At the ML-r2SCAN+rVV10 with HSE06 band edges level, ZrNi3(10-11) [P63/mmc] on NdSe2(100) [P21/c] (remark: this method failed a lab check; 4f levels left out) shows an n-type Schottky barrier of -0.18 eV.

At the ML-RPBE level, the (221) surface of Cu5Au3 in Cmmm shows a work function φ of 4.72 eV.

At the ML-r²SCAN level, GaN(10-10) with an Os overlayer shows an interface energy per unit area of 3.31 J m-2.

According to ML-r²SCAN, As16O17 in P1 has a r2SCAN electronic dielectric constant of 3.90.

According to ML-r2SCAN+U, ScGa(AsO4)2 in Pmc21 has a bulk modulus B0 of 94 GPa.

At the ML-r²SCAN level, the Ga–Cr antisite pair in Cr2GaB2 in Cmmm (charge: 0) shows a close anti-site pair energy of 2.80 eV.

According to ML-r²SCAN, crystalline VWC2 on amorphous Al2O3 (remark: a learned potential made the glass; this method failed a lab check) has a gate electrode EWF of 4.27 eV.

At the ML-r2SCAN+rVV10 level, a neutral O vacancy in SrPb2O3 in Immm (O-rich growth conditions) shows an energy of formation of 3.91 eV.

At the ML-r²SCAN level, K2Na3GaO4(30-2) surface in P21/c (from the bulk band edges) shows an ionization potential (IP) of 3.44 eV.

According to an ML model of a learned potential, (Sc2O3)0.328(MgO)0.54(Y2O3)0.131 glass has a mass per unit volume of 3.90 g cm⁻³.

According to ML-r²SCAN, Li4Ga3Ge3O12Br in P-43n has a static dielectric constant of 5.66.

At the ML-r²SCAN level, Ta2Ti4AlPd2Pt9 in P4/m shows a G of 94 GPa.

At the ML-r2SCAN with HSE06's shift level, Ti26As27S47 glass (at.%) (remark: a learned potential made the glass; this method failed a lab check) shows an estimated Tauc band gap of 1.70 eV.

At the ML-HSE06+SOC level, an InP/In0.25Al0.625Ga0.125As heterostructure (substrate: In0.5Al0.5As(001)) (remark: this method failed a lab check) shows a valence band discontinuity ΔEv (positive if higher in InP) of -0.18 eV.

At the ML-r2SCAN+rVV10 with HSE06 band edges level, a Li-on-Hg antisite defect in CsLiHgSe2 in I-4m2 (under the most favorable growth conditions for the defect) (remark: further charges may be stable) shows a defect formation enthalpy with the Fermi energy at midgap of 0.02 eV.

At the ML-r2SCAN on a learned potential's paths level, migration of the Ni vacancy in Y3NiTlS7 in P63 (ion charge: 2, path: the easiest) shows a migration energy barrier of 1.03 eV.

According to ML-r2SCAN+rVV10, a neutral Ir vacancy in Ti2Ir2SnS in I-42d (Ir-rich growth conditions) has an energy of formation of 2.84 eV.

At the ML-r2SCAN+rVV10 with HSE06 band edges level, the Ag(110)/1L ZrS3 junction (remark: this method failed a lab check) shows an n-type Schottky barrier of 0.05 eV.

According to ML-r2SCAN+rVV10, a Ga2O3(10-11) [R-3c]/AgGaS2(101) [I-42d] stack (remark: this method failed a lab check) has a work of interfacial separation of 1.06 J m-2.

At the ML-r²SCAN level, Ti18Si10As72 glass (at.%) (remark: a learned potential made the glass) shows a static dielectric constant ε0 of 17.6.

At the ML model of a dielectric-dependent hybrid+SOC level, KTaO3/Ba0.5Pb0.5Sn0.25Ti0.75O3 on K0.5Ag0.5TaO3(001) (remark: this method failed a lab check) shows a valence band discontinuity ΔEv (positive if higher in KTaO3) of -0.75 eV.

At the ML-r²SCAN level, Sc2TaC2Br in R-3m shows a bulk modulus B0 of 133 GPa.

At the ML-HSE06 level, BaTaBr7 in P21 shows an estimated Eg of 2.87 eV.

At the ML-r²SCAN level, Zr2YAuBi in P4/mmm shows a ΔHf of -0.55 eV atom⁻¹.

At the ML-r2SCAN with HSE06 band edges level, B substituting for C in SiC (silicon carbide) in P3m1 (under the most favorable growth conditions for the defect) (remark: further charges may be stable) shows a defect formation enthalpy with the Fermi energy at midgap of 1.51 eV.

According to ML-r2SCAN and r2SCAN+rVV10, CsK3ZnSb2 in Pc has an optical dielectric constant of 5.36.

According to ML-r²SCAN, Ti5PdPt2 in P-4m2 has a Drude plasma energy ħΩ_p of 2.92 eV.

At the ML-HSE06+SOC level, an In0.3125Ga0.6875As0.3125Sb0.6875/In0.8125Al0.1875As0.75Sb0.25 heterostructure (substrate: GaAs0.1875Sb0.8125(001)) (remark: this method failed a lab check) shows a conduction band discontinuity ΔEc (positive if higher in In0.8125Al0.1875As0.75Sb0.25) of -0.24 eV.

At the ML-r2SCAN with HSE06 band edges level, c-BN(001) with a Ta5Si3 overlayer (remark: this method failed a lab check) shows an n-type Schottky barrier of 3.10 eV.

According to ML-r2SCAN+rVV10 with HSE06 band edges, Ga substituting for Bi in Bi2O2(SeO3) in Aem2 (under the most favorable growth conditions for the defect) (remark: further charges may be stable) has a defect formation enthalpy with the Fermi energy at midgap of 1.30 eV.

According to ML-HSE06, BiNaSnGeTe6 in R3 has an estimated Eg of 0.68 eV.

According to ML-r²SCAN, HfTaSi2AsSe in P4/mbm has a ΔHf of -0.75 eV atom⁻¹.